| crystal | space group | case | theory | remark | result |
|---|---|---|---|---|---|
| non-crystalline Al₂O₃–GeO₂–HfO₂ (39.9 mol% Al₂O₃, 35 mol% GeO₂, 25.2 mol% HfO₂) | - | - | ML-r2SCAN with HSE06's shift | a learned potential made the glass; this method failed a lab check | predicted Tauc gap energy ET 5.16 eV |
| Ac₂NdRhO₆ | F4̄3m | at 300 K | ML-r²SCAN | - | lattice contribution to thermal conductivity in the isotopically pure limit 3.11 W m-1 K-1 |
| CuZrO₃ | P2₁/m | at 300 K | ML-r²SCAN | - | lattice contribution to thermal conductivity in the isotopically pure limit 9.6 W m-1 K-1 |
| BaC₂Se₂O₆F₆ | C2/c | - | ML-r2SCAN and r2SCAN+rVV10 | - | static dielectric constant κ 5.48 |
| Ge(111) with a Pd₇Se₂(001) overlayer | - | - | ML-r2SCAN+rVV10 | this method failed a lab check | work per unit area to separate the interface into two free surfaces 2.51 J/m^2 |
| non-crystalline SiO₂–SrO–Al₂O₃–Ta₂O₅ (68.8 mol% SiO₂, 25.4 mol% SrO, 3.7 mol% Al₂O₃, 2.1 mol% Ta₂O₅) | - | - | an ML model of a learned potential | - | ρ 3.10 g/cm^3 |
| Sc₃TiN₄ | Cmmm | (010) surface plane | ML-r²SCAN | - | energy of sulfur adsorption with the regularized-restored SCAN (r²SCAN) functional -0.98 eV |
| amorphous La0.6Sr0.4O1.3 on 4H-SiC | - | - | ML-r2SCAN with hybrid band edges | a learned potential made the glass; this method failed a lab check | ΔEc (La₀.₆Sr₀.₄O₁.₃ relative to 4H-SiC) -0.32 eV |
| Sc2Zr2O7 | C2/m | (111) surface, from the bulk band edges | ML-r²SCAN | - | IP 6.72 eV |
| Sr(001) on IrO2(101) (rutile structure) | - | - | ML-r2SCAN+rVV10 | this method failed a lab check | reversible work per unit area to separate the interface into two free surfaces 3.29 J/m^2 |
| Sc₂Au₅B₄ | Fmmm | (133) surface plane | ML-r²SCAN | - | γ_surf 1.10 J/m^2 |
| CuSc6Se5 | C2/m | (001) surface | ML-r2SCAN+rVV10 | - | workfunction 3.60 eV |